Estimates, from a fitted model

For each compound: ML-estimated electron effective mass [m₀]; ML-estimated polycrystalline bulk modulus [gigapascals]
SnGeO3: 1.0 28.1
Co3GaInO6: 0.34 182
AgH: 0.50 55